Surrogate-model predictions

| compound | system | functional | remark | energy of the +3/+2 transition above the valence band top [eV] |
|---|---|---|---|---|
| sapphire (Al2O3) | Ti at an Al site beside a Te atom occupying an O site | estimated HSE06 | shallow levels aren't counted | 1.31 |